* In3S4 (Cmmm): ML-vdW-DF3-opt2 volume per atom 22.4 Å³/atom
* Pd$_4$TiZn$_3$ (P2$_1$): ML-r²SCAN volume per atom 14.3 Å³/atom
* WNi3Mg2 (P4/mmm): ML-r²SCAN volume per atom 13.1 Å³/atom
* Mg$_3$Sm$_2$Sn$_4$Zn (P2/m): ML-LDA volume per atom 23.4 Å³/atom
* Mg2HfZrTe2 (F-43m): ML-r2SCAN+rVV10 volume per atom 23.8 Å³/atom
* Ca$_2$Mg$_6$N$_6$Sn (R$\bar{3}$): ML-r²SCAN volume per atom 13.4 Å³/atom
* AuCoCuIr (P4/mmm): ML-r²SCAN volume per atom 13.7 Å³/atom
* Be$_3$O$_5$VYb (Cm): ML-r2SCAN+U volume per atom 9.11 Å³/atom
* B$_4$PrPt$_4$ (P4$_2$/n): ML-r²SCAN volume per atom 13.5 Å³/atom
* K4ZnCrMo2O12 (P-1): ML-r²SCAN volume per atom 16.9 Å³/atom
* YPd4VAl2 (P21/m): ML-r²SCAN volume per atom 16.6 Å³/atom
* Ca$_2$FePd$_{16}$ (P4/mmm): ML-r²SCAN volume per atom 15.9 Å³/atom
* Ti6Zn3Cu2Pd4Rh2 (C2/m): ML-r²SCAN volume per atom 14.5 Å³/atom
* Hf$_2$In$_2$N$_3$ (P4/mmm): ML-r²SCAN volume per atom 15.6 Å³/atom
* Mg$_3$MnTe$_4$ (I$\bar{4}$2m): ML-HSE06+D3 volume per atom 31.6 Å³/atom
* O$_{38}$U$_{25}$ (P1): ML-r²SCAN volume per atom 15.4 Å³/atom
* LaPt$_2$Sb$_2$Zr (R3m): ML-r²SCAN volume per atom 23.8 Å³/atom
* Ga$_3$Ge$_4$ReTc$_3$W (Pc): ML-r2SCAN+rVV10 volume per atom 14.9 Å³/atom
* Ge$_3$Mg$_2$Y$_3$ (P6$_3$/mcm): ML-r²SCAN volume per atom 22.9 Å³/atom
* Dy7NbAl21C29 (Pmm2): ML-r²SCAN volume per atom 12.0 Å³/atom
* Th2Zr10H (Cmm2): ML-r²SCAN volume per atom 23.4 Å³/atom
* AsCd$_2$Cl$_2$IMg (C2/m): ML-r2SCAN+rVV10 volume per atom 28.9 Å³/atom
* Ag$_2$AuCa$_{25}$Cu$_6$Sn$_3$ (Pnma): ML-r²SCAN volume per atom 30.6 Å³/atom
* Fe$_4$LaSi$_2$ (R$\bar{3}$m): ML-r²SCAN volume per atom 15.7 Å³/atom